Estimates, from a fitted model

Columns: ML-estimated θ_D [K]; ML-estimated bulk modulus B [GPa]; ML-estimated formation energy [eV/atom]
Dy2P5C3: 333 73 -0.40
LaFeAsTe0.255O0.595: 286 77 -1.70
Lu3Ta0.61Ga0.39: 193 63 -0.19
YEr3Al9: 407 80 -0.51
Eu4C60: 719 140 -0.05
Ta0.79W0.21B: 561 320 -0.76
KCu3Ru4O12: 510 220 -1.12
NbTaV (Im-3m): 271 180 -0.05
HfIrSb: 274 170 -1.02
Dy3PtAu: 172 90 -0.93
Yb2C2O7: 427 110 -2.67
Tb0.25Eu0.75: 122 13 -0.07
LaCd0.15Fe0.85AsO0.85: 277 80 -1.89
Sr2Ca2Bi2O: 230 47 -1.68
SrPdGe0.18Si2.82: 359 90 -0.53
EuMnAsO: 259 65 -1.85